## Gd5Si3 on GaN(000-1)
ML-r2SCAN results
interface energy: 0.09 J m⁻²

## ZnS(110) contacted by Pd5B2
ML-r2SCAN results
interface energy: 1.05 J m⁻²

## N-ended Ti3AlN(001) with a Sn(100) overlayer
ML-r2SCAN+rVV10 results
remark: this method failed a lab check
ideal work of separation (W_sep): 1.58 J m⁻²

## NbMoO4(110) (space group I4_1md)
ML-r2SCAN results
surface energy: 1.11 J m⁻²